Surrogate-model predictions

## β-Ga2O3, complex of a beryllium interstitial and a Li_i interstitial
surrogate HSE06 results
binding energy (Fermi level at the host's own trapped hole's level): -0.56 eV

## monoclinic HfO2, barium replacing a hafnium atom next to a manganese atom at an interstitial site
ML-predicted HSE06 results
remark: shallow levels aren't counted
ε(0/-1) referenced to the valence band edge: 3.27 eV

## α-Al2O3 [R-3c], Te in place of one O atom beside P in place of one O atom
surrogate HSE06 results
binding energy at E_F = mid-gap: 0.6 eV

## Hf0.5Zr0.5O2 in hafnia's polar orthorhombic form, with Hf and Zr in alternate (001) planes, complex of N on the O sublattice and I substituting for O at nearest-neighbour separation
surrogate HSE06 results
remark: shallow levels aren't counted
transition level for 0/-2 relative to the VBM: 5 eV

## monoclinic ZrO2, C on O's site next to interstitial Cu
estimated HSE06 results
remark: shallow levels aren't counted
transition level above valence band (+5/+2): 2.63 eV

## rutile GeO2 [P42/mnm], Mo_Ge substitutional defect in the first coordination shell of a single Ta atom replacing Ge
ML-HSE06 results
charge-conserving binding energy for Mo_Ge(0) + Ta_Ge(+1) → Mo_Ge–Ta_Ge(+1): 0.37 eV

## 4H-SiC [P63mc], single Re atom replacing Si and Sc at a site normally held by Si side by side
surrogate HSE06 results
binding energy (attraction positive) for Re_Si(-1) + Sc_Si(-1) → Re_Si–Sc_Si(-2): -0.19 eV

## cubic Y2O3, calcium at an yttrium site paired with sulfur in place of one oxygen atom
ML-estimated HSE06 results
energy lowering upon pairing, Ca_Y(+1) + S_O(+4) → Ca_Y–S_O(+5): 1.7 eV

## diamond (C), S_C-O_i pair
ML-predicted HSE06 results
remark: shallow levels aren't counted
+2/0 level relative to the VBM: 1.06 eV

## GaN, +4 state of O on the N site paired with a N vacancy, wurtzite
ML-r2SCAN results
long-range migration barrier: 2.3 eV

## Si, +2 state of Si-site Sr with an adjacent Si vacancy, diamond-cubic
ML-estimated r2SCAN results
activation energy for migration: 2.16 eV

## wurtzite ZnO, As on Zn's site next to N on O's site
ML-HSE06 results
association energy for As_Zn(+1) + N_O(-1) → As_Zn–N_O(0): 1.32 eV

## InGaZnO4 [P2/m], interstitially diffusing Pt in charge state 0, ordered crystalline
ML-r2SCAN results
hopping barrier for long-range diffusion: 1.24 eV

## AlAs [F-43m], mobile interstitial Ga with charge +3, zinc-blende
ML-predicted r2SCAN results
kinetic barrier to long-range diffusion: 1.17 eV

## anatase TiO2, 0 state of Ru_i
ML-estimated HSE06 results
migration barrier: 1.54 eV

## Si3N4, +1 state of diffusing S interstitials, β-phase
ML-predicted HSE06 results
migration barrier: 0.65 eV